compound  symmetry  functional  remark  predicted band gap [eV]
PdRu2H6  Pnma  ML-HSE06 hybrid DFT  -  0.0
Zn2Ni(BaF4)2F6  R-3  ML-DD-RSH-CAM with spin-orbit coupling  -  5.1
Cu2Pd  I41/amd  ML-HSE06 hybrid DFT  -  0.0
LiHCO3 (lithium hydrogen carbonate)  P21/c  ML-HSE06 hybrid DFT  -  7.5
CaCd3Te2S10  P21212  ML-HSE06 hybrid DFT  -  2.1
RbGaPuBr6  P-31c  ML-HSE06 hybrid DFT  -  1.5
Rb2Ti2O5 (rubidium dititanate)  Cmce  ML-HSE06 hybrid DFT  -  5.5
TiSi17N24  Pm  ML-HSE06 hybrid DFT  -  3.7
Cs3SbTe4  Pnma  ML-HSE06 hybrid DFT  -  1.6
Li5ErO4  P2/c  ML-GW (G0W0 from r2SCAN)  4f levels left out  7.5
Dy4O4(BO3)Cl  R-3m  ML-GW (G0W0 from r2SCAN)  4f levels left out  7.0
NbInS4  P21/c  ML-HSE06 hybrid DFT  -  0.7